Learned estimates of DFT results for known or invented materials

Pm-3m NbRh3(110) on P63mc BeO(10-10) was studied in ML-r2SCAN+rVV10 (remark: this method failed a lab check), where its W_sep equals 1.48 J m-2.
Mn4RhPd3 [P4/nbm] was studied in ML-r2SCAN, where its ΔHf equals -0.48 eV atom⁻¹.
amorphous Ge52Hf29Bi11Ni8 oxide was studied in ML-r2SCAN (remark: a learned potential made the glass), where its zero-frequency dielectric constant equals 11.9.
Within ML-r2SCAN with HSE06 band edges, a Mg-on-Ga substitution (Mg_Ga) in gallium vanadate (GaVO4) [#63] (under the most favorable growth conditions for the defect) (remark: further charges may be stable) is found to have an energy of defect formation with the Fermi level at the gap centre of 0.47 eV.
Within ML-r2SCAN, amorphous B58Y42 oxide (remark: a learned potential made the glass) is found to have a zero-frequency dielectric constant of 10.3.
Within ML-HSE06 + spin-orbit coupling, the In0.5Al0.3125Ga0.1875As/Ge interface, coherently strained to (110)-oriented GaAs (remark: this method failed a lab check) is found to have an Ec(Ge) - Ec(In0.5Al0.3125Ga0.1875As) of 0.04 eV.
A (103) slab of cadmium orthogermanate (Cd2GeO4) [#70] (from the bulk band edges) was studied in ML-HSE06, where its ionization potential equals 7.96 eV.
non-crystalline (SiO2)0.81(TiO2)0.19 was studied in an ML model of a learned potential, where its density equals 2.34 g/cm^3.
Within ML-r2SCAN+rVV10 with HSE06 band edges, a film of TiC(100) on CaSnF6(11-20) (remark: this method failed a lab check) is found to have an n-type barrier height of 1.50 eV.
Within ML-r2SCAN, TiCu4Si2 [P42/mnm] is found to have an electrical resistivity at 300 K of 30.4 μΩ-cm.
Within ML-r2SCAN, In2ZnPt2 [#164] is found to have a plasma energy ħω_p of 6.30 eV.
Pa2LaAl3 [P63/mmc] was studied in ML-r2SCAN, where its plasma energy ħω_p equals 2.70 eV.
Within ML-r2SCAN, Ir27Ag13Ni26 [#6] is found to have a plasma energy ħω_p of 2.99 eV.
Within ML-r2SCAN, WTiO4 (010) [#65] is found to have a surface energy of 1.04 J m-2.
Within ML-HSE06 + spin-orbit coupling, the GaAsP (P content 6.25%)/ZnMgS (Zn content 18.75%) interface, coherently strained to (001)-oriented GaAs (remark: this method failed a lab check) is found to have an Ec(Zn0.1875Mg0.8125S) - Ec(GaAs0.9375P0.0625) of 0.40 eV.
Within ML-r2SCAN, the (100) surface of ScIn(AsO4)2 [I-4m2] (from the bulk band edges) is found to have an ionization potential of 8.42 eV.
Within ML-r2SCAN, AgNa2Sb [#194] is found to have a ΔHf of -0.43 eV atom⁻¹.
strontium fluorochloride (SrClF) [#129] was studied in ML-r2SCAN (remark: without LO-TO splitting), where its highest optical phonon frequency at Γ equals 312 cm⁻¹.
Within ML-r2SCAN+rVV10, the CuC6N6H4O2 homobilayer (remark: this method failed a lab check) is found to have a work of separation W_sep of 0.263 J m-2.
Within ML-HSE06, UNaCs2Br6 [#225] is found to have an estimated E_gap of 2.96 eV.
Within ML-r2SCAN, Ni7V2 [#194] is found to have a shear modulus of elasticity of 104 GPa.
In0.9375Ga0.0625As/In0.25Al0.75As on Ge(110) was studied in ML-HSE06 + spin-orbit coupling (remark: this method failed a lab check), where its Ev(In0.9375Ga0.0625As) - Ev(In0.25Al0.75As) equals 0.67 eV.
Within an ML model of the study of adsorption in HSE06 (starting from r2SCAN's structures), the (100) surface of Y2VO4(AsO4) [I-4m2] is found to have an energy of fluorine adsorption with the Heyd–Scuseria–Ernzerhof (HSE06) functional of 1.85 eV.
The (10-14) surface of Ni3Os4 [R-3m] was studied in ML-r2SCAN, where its E_vac − EF equals 5.01 eV.